These calculated values have been blurred a little, so none is exact.

System: migration of the Ga_Co–V_Co pair in hcp Co (#194); functional: approximate r²SCAN; highest transition-state energy among solute hops: about 0.3 eV.
Checked the approximate r²SCAN highest transition-state energy among solute hops for migration of the In_Zn–V_Zn pair in ZnO (singly negative) and got 1.17 eV.
The approximate r²SCAN number for the highest transition-state energy among solute hops of migration of the P_Ge–V_Ge pair in Ge (doubly negative, unpaired electrons: 1) (remark: At the lowest form or the saddle a carrier is only weakly bound, and spreads over much of the supercell) is 0.35 eV.
Turning to migration of the Mg_Al–V_Al pair in Al, the approximate r²SCAN highest transition-state energy among solute hops amounts to 0.65 eV.
The approximate r²SCAN number for the highest transition-state energy among solute hops of Ta migration by the vacancy mechanism in TiO2 (I41/amd, anatase, on Ti's site, paired with a vacancy of Ti, charge -3) (remark: The r2SCAN search in 96 sites also met a path whose top is at only about 2.3 eV) is about 2.24 eV.
Evaluating the highest transition-state energy among solute hops for migration of the P_Si–V_Si pair in 3C-SiC (#216, singly positive) (remark: In r2SCAN the search met a form with two or more host atoms on other elements' sites, 3.4 eV under the path's top; The program warned of excitonic_instability at the lowest form or on the highest hop, so an electronic state may not be the lowest; At the highest saddle the closed shell isn't the lowest electronic state; If the spin changes on the way, to 2 unpaired electrons, the barrier in r2SCAN could be as low as 5.68 eV; If the spin changes on the way, to 2 unpaired electrons, the barrier in HSE06 could be as low as 6.40 eV) with approximate HSE06 gives 7.37 eV.
According to approximate r²SCAN, the highest transition-state energy among solute hops for migration of the C_Ge–V_Ge pair in Ge (doubly negative) equals 2.01 eV.
Applied to migration of the Te_Si–V_Si pair in Si (net charge 0, unpaired electrons: 2) (remark: If the spin changes on the way, to 0 unpaired electrons, the barrier in r2SCAN could be as low as 1.95 eV; If the spin changes on the way, to 0 unpaired electrons, the barrier in HSE06 could be as low as 1.97 eV), approximate r²SCAN gives the highest transition-state energy among solute hops as about 0.3 eV.
With the approximate HSE06 functional, the highest transition-state energy among solute hops for migration of the S_Se–V_Se pair in bulk 2H-WSe2 (#194, net charge 0) works out to 3.19 eV.
The entry for migration of the Mg_Ta–V_Ta pair in WC-type TaN (#187) records the approximate r²SCAN highest transition-state energy among solute hops as about 1.51 eV.
For migration of the Cl_S–V_S pair in bulk 2H-WS2 (#194, singly positive) (remark: At the highest saddle the closed shell isn't the lowest electronic state), the highest transition-state energy among solute hops expected from approximate r²SCAN is 2.7 eV.
Question: For migration of the Al_Ti–V_Ti pair in anatase TiO2 (#141, net charge -5) (remark: The guest and the vacancy have formal charges of one sign, so they may repel, and be kept together only by the definition), what is the highest transition-state energy among solute hops in approximate HSE06? Answer: about 2.3 eV.
With approximate r²SCAN, the highest transition-state energy among solute hops for migration of the Fe_Al–V_Al pair in AlN (triply negative, unpaired electrons: 5) is about 1.1 eV.
The approximate HSE06 highest transition-state energy among solute hops for migration of the Ga_Zn–V_Zn pair in ZnO (singly negative) is about 1.38 eV.
The highest transition-state energy among solute hops for migration of the Si_Zn–V_Zn pair in zinc-blende ZnS (#216, net charge 0), according to approximate r²SCAN, is about 2.00 eV.
If you need the highest transition-state energy among solute hops for migration of the La_Sn–V_Sn pair in rutile SnO2 (#136, net charge -5) (remark: The guest and the vacancy have formal charges of one sign, so they may repel, and be kept together only by the definition), approximate HSE06 gives 1.42 eV.
The short answer is that the approximate r²SCAN highest transition-state energy among solute hops for migration of the Ni_Zn–V_Zn pair in ZnTe (doubly negative, unpaired electrons: 2) is 1.1 eV.
